Estimates, from a fitted model

Each compound, then its ML-estimated band gap [electron volts]
K2TiFe2Cl12 = 2.1
In8S7.43Te7.57 = 1.3
Rb2Sc2Ag6O7 = 2.2
Ca3La7ClO13 = 5.1
SnS1.16Se0.84 = 1.7
Na3Yb3Zr2S10 = 2.1
Cu2Sn0.31Ge0.69S3 = 1.5
CsTmCdSe3 = 2.5
Zr0.97Pt0.03S2 = 1.7
KZn4B1.8Tl1.2O9 = 2.0
In0.91Cu0.09TaO4 = 4.3
Sr3WO5Br0.08Cl1.92 = 4.3
Ga0.6Sb1.4Se0.03 = 0.55
Tl4Hg3B2As8S20 = 2.1
Na0.06K1.94SnTeO6 = 3.5
Na0.5GePb1.75S1.6O2.4 = 2.6
Tl2Au4Se3 = 1.3
Zn0.85Cd0.15GeAs2 = 1.0
NiTi2(ON)2 = 1.4
Ca3Tl2In10Se14S6 = 2.1
Y2Te3 = 1.1
Ca0.25F2Mg0.75 = 11.7
Si1.2Al2.8P4Ru = 2.0
BH2I2N = 3.7
La3KO6 = 4.2
La2ZnWO6 = 1.1
Cd0.94Ca0.06BrCl = 4.8
Eu2As2Se5 = 1.3
Rb3Be2Br7 = 6.1
Ba3La2Si3P4O22 = 7.4
Ba2YF7 = 9.8
La10Al0.4Bi7.6O27 = 3.1